Surrogate-model predictions for possibly hypothetical materials (not calculations):

When amorphous SiBMgON (33 at.% Si, 5.8 at.% B, 5.8 at.% Mg, 5 at.% O and 50.4 at.% N) is calculated with ML-r2SCAN with HSE06's shift (remark: a learned potential made the glass; this method failed a lab check), the estimated Tauc bandgap Eg is 4.51 eV.
We ran an ML model of the study of a defect (r2SCAN+rVV10, against HSE06's band edges) on interstitial H in CdSnTe2 (R3m, No. 160) (remark: further charges may be stable) and found that its energy of formation of the defect with the Fermi energy at the gap centre, in the growth limit that favours it is 1.37 eV.